At the ML-r2SCAN+rVV10 level, Ag$_{10}$Ga$_{5}$K$_{2}$ in P3$_{2}$21, No. 154 shows an elastic tensor component C$_{12}$ of 42 GPa.